Formula & Functional & Remark & Formation energy [eV per atom] \\
\hline
Te-Si glass (34 at.% Si, balance Te) & ML-r2SCAN+D3 & a learned potential made the glass & 0.01 \\
Si$_{22.3}$Al$_{9.8}$La$_{7.1}$O$_{42.6}$N$_{18.2}$ glass & ML-r2SCAN meta-GGA & a learned potential made the glass & -2.51 \\
amorphous Si48Al30Co22 oxide & ML-r2SCAN meta-GGA & a learned potential made the glass & -2.82 \\
amorphous Si62La38 oxide & ML-r2SCAN meta-GGA & a learned potential made the glass & -3.25 \\
amorphous Ge24Ga10Te66 & ML-r2SCAN+D3 & a learned potential made the glass & -0.02 \\
As-Se-Te-Ge glass (29 at.% Se, 20 at.% Te and 13 at.% Ge, balance As) & ML-r2SCAN+D3 & a learned potential made the glass & 0.01 \\
As-S-Se-Si glass (17 at.% S, 15 at.% Se and 8 at.% Si, balance As) & ML-r2SCAN+D3 & a learned potential made the glass & -0.05 \\
Si$_{35.4}$Mg$_{2.7}$O$_{39}$N$_{22.9}$ glass & ML-r2SCAN meta-GGA & a learned potential made the glass & -2.12 \\
amorphous Si11Sb7Se82 & ML-r2SCAN+D3 & a learned potential made the glass & -0.10 \\
S-Si-Sb glass (31 at.% Si and 3 at.% Sb, balance S) & ML-r2SCAN+D3 & a learned potential made the glass & -0.57 \\
Te-Se-As-Sb glass (19 at.% Se, 10 at.% As and 8 at.% Sb, balance Te) & ML-r2SCAN+D3 & a learned potential made the glass & 0.06 \\
Mg-Sc-O glass (cation ratio Mg:Sc = 92:8) & ML-r2SCAN meta-GGA & a learned potential made the glass & -2.77 \\
Si$_{32.9}$Mg$_{4.9}$O$_{45.4}$N$_{16.8}$ glass & ML-r2SCAN meta-GGA & a learned potential made the glass & -2.32 \\
Mg$_{33.2}$Y$_{14.9}$O$_{44.6}$N$_{7.3}$ glass & ML-r2SCAN meta-GGA & a learned potential made the glass & -2.67 \\
amorphous Ta38Si26Sc19Al17 oxide & ML-r2SCAN meta-GGA & a learned potential made the glass & -3.10 \\
S-Ge-Ga-Al glass (28 at.% Ge, 8 at.% Ga and 4 at.% Al, balance S) & ML-r2SCAN+D3 & a learned potential made the glass & -0.41 \\